Estimated by a model fitted to DFT

[surrogate r2SCAN+rVV10] hexagonal Hf (10-10)/cubic KCl (100) (remark: this method failed a lab check: work of separation): work of separation W_sep = 0.56 J/m2
[surrogate r2SCAN+rVV10] orthorhombic ScSi (001)/tetragonal W2B (001): work of separation W_sep = 3.55 J/m2
[surrogate r2SCAN+rVV10] P6/mmm ThNi2(0001) on P6/mmm LaCu2(10-11): work of separation W_sep = 3.24 J/m2
[surrogate r2SCAN+rVV10] tetragonal PdHg (101)/tetragonal NbPd3 (101): work of separation W_sep = 3.17 J/m2
[surrogate r2SCAN+rVV10] hexagonal LaZn5 (0001)/cubic RbBr (110) (remark: this method failed a lab check: work of separation): work of separation W_sep = 0.48 J/m2
[surrogate r2SCAN+rVV10] Im-3m Cr(100) on P42/mnm MoO2(101): work of separation W_sep = 2.69 J/m2
[surrogate r2SCAN+rVV10] Fm-3m Cs2ZrCl6(100) on R-3m BaTiF6(10-10): work of separation W_sep = 0.3 J/m2
[surrogate r2SCAN+rVV10] P-4m2 AlGaAs2(001) [zincblende (100)] on I-4 Cu2ZnSnS4(001): work of separation W_sep = 1.49 J/m2
[surrogate r2SCAN+rVV10] cubic Ti2C (111)/MAX-phase V2GaC (0001): work of separation W_sep = 6.19 J/m2
[surrogate r2SCAN+rVV10] L12 HfIr3 (100)/tetragonal SnO2 (100) (remark: this method failed a lab check: work of separation): work of separation W_sep = 3.24 J/m2
[surrogate r2SCAN+rVV10] hexagonal perovskite Ba5Nb4O15 (0001)/tetragonal LaOBr (001): work of separation W_sep = 0.29 J/m2
[surrogate r2SCAN+rVV10] orthorhombic Ir3Si4 (100)/cubic ScPt3 (100): work of separation W_sep = 4.4 J/m2